Machine-learning estimates, not calculations

4H-carborundum [P6$_3$mc], complex formed by platinum substituting for silicon and sodium in an interstitial position ($\mathrm{Pt_{Si}}$–$\mathrm{Na_{i}}$); estimated HSE (remark: shallow levels aren't counted); trap level E$_t$ − E$_v$ (1+/0): 0.91 eV